Surrogate-model predictions

Crystal; Method; Remark; Result
film of Fm3̄m MnS(100) on Fm3̄m SrTe(100); ML-predicted r²SCAN+rVV10; -; work per unit area to separate the interface into two free surfaces 0.51 J/m^2
P-3m1 CaZn2P2(0001) on P4/nmm PbClF(001); ML-predicted r²SCAN+rVV10; -; work per unit area to separate the interface into two free surfaces 0.31 J/m^2
Ca(001) deposited on Ta-terminated ε-Fe2N-type Ta₂N(0001); ML-predicted r²SCAN+rVV10; this method has passed no lab check, and failed one on pairs that react; reversible work per unit area to separate the interface into two free surfaces 2.35 J/m^2
P63mc BeO(0001)A on Fm-3m K2Se(111); ML-predicted r²SCAN+rVV10; -; work per unit area to separate the interface into two free surfaces 0.88 J/m^2